# Values estimated by a neural network for materials that may not exist (not first-principles results)

With ML-DFT (r2SCAN), we obtain for Pt$_{3}$Cu$_{2}$Au in P4/mmm an interband ε2 (2 eV) of 17.0.
With ML-DFT (r2SCAN), we obtain for Nb$_{3}$Zn$_{5}$Ni$_{5}$Ir$_{5}$W$_{2}$ in P4/mmm an interband ε2 (2 eV) of 32.5.
With ML-DFT (r2SCAN), we obtain for PrPd2B2C in I4/mmm an interband ε2 (2 eV) of 10.3.
With ML-r2SCAN+rVV10, we obtain for Nd$_{5}$Bi$_{4}$S in Immm an interband ε2 (2 eV) of 11.2.
With ML-DFT (r2SCAN), we obtain for Hf$_{4}$CN$_{3}$ in I4/mmm an interband ε2 (2 eV) of 1.33.
With ML-r2SCAN+rVV10, we obtain for Li$_{2}$BeGaN in P2$_{1}$/m an interband ε2 (2 eV) of 4.95.
Calculations on Nb$_{2}$Cu$_{2}$PSi in P4$_{3}$22 with ML-DFT (r2SCAN) yield an interband ε2 (2 eV) of 21.3.
Calculations on HoRh2Sc in P63/mmc with ML-DFT (r2SCAN) yield an interband ε2 (2 eV) of 21.4.
Calculations on Ca$_{2}$AgIn$_{7}$ in P4mm with ML-DFT (r2SCAN) yield an interband ε2 (2 eV) of 29.9.
Calculations on Zr$_{6}$HgTe$_{2}$ in P$\bar{6}$2m with ML-DFT (r2SCAN) yield an interband ε2 (2 eV) of 21.9.
Calculations on Ti2NbGa2Mo2 in P-3m1 with ML-DFT (r2SCAN) yield an interband ε2 (2 eV) of 27.1.
Calculations on Sc$_{2}$FeTi$_{3}$ in R$\bar{3}$m with ML-DFT (r2SCAN) yield an interband ε2 (2 eV) of 22.2.
Calculations on Y$_{5}$AlPb$_{3}$ in P6$_{3}$/mcm with ML-DFT (r2SCAN) yield an interband ε2 (2 eV) of 16.9.
With ML-DFT (r2SCAN), we obtain for Hf$_{2}$Zr$_{3}$MoN$_{6}$ in C2/m an interband ε2 (2 eV) of 12.6.
With ML-DFT (r2SCAN), we obtain for CaY$_{3}$Ge$_{8}$ in P$\bar{4}$m2 an interband ε2 (2 eV) of 18.5.
Calculations on Os5Si4 in R-3m with ML-DFT (r2SCAN) yield an interband ε2 (2 eV) of 9.5.